1. Mn5Se6 (No. 163): ML-DFT-r2SCAN ρ × λ (best axis) 37.8 ×10⁻¹⁶ Ω m²
2. Sr8InZn2 (No. 71): ML-DFT-r2SCAN ρ × λ (best axis) 37.5 ×10⁻¹⁶ Ω m²
3. MnZn6Ir2 (P-1): ML-DFT-r2SCAN ρ × λ (best axis) 16.1 ×10⁻¹⁶ Ω m²
4. ZnNiSn2As2Au (P21/m): ML-DFT-r2SCAN ρ × λ (best axis) 14.6 ×10⁻¹⁶ Ω m²